Machine-learning estimates, not calculations

With ML-r2SCAN+rVV10, we obtain for Fm-3m CoSi2(111) on Pm-3m YPd3(111) a separation work of 3.09 J/m^2.

With ML-r2SCAN+rVV10, we obtain for F-43m GaSb(110) on C2/c Nb2O5(100) a separation work of 0.3 J/m^2.

Calculations on P213 CoSi(111) on Pm-3m ThTe(111) with ML-r2SCAN+rVV10 yield a separation work of 3.16 J/m^2.

Calculations on Fm-3m ThN(110) on R3m GeTe(11-20) with ML-r2SCAN+rVV10 (remark: this method failed a lab check: work of separation) yield a separation work of 1.52 J/m^2.

With ML-r2SCAN+rVV10, we obtain for I4/mmm Pt2Si(100) on Pa-3 RuSe2(100) (remark: this method failed a lab check: work of separation) a separation work of 1.75 J/m^2.

With ML-r2SCAN+rVV10, we obtain for I4/m Ti4O5(100) on P63/mcm Y5Ge3(10-10) a separation work of 2.46 J/m^2.

Calculations on P6/mmm LaGa2(10-12) on Fm-3m Rh(100) with ML-r2SCAN+rVV10 yield a separation work of 3.67 J/m^2.

With ML-r2SCAN+rVV10, we obtain for Pm-3m TiRe(100) on Cmcm VB(010) a separation work of 9.2 J/m^2.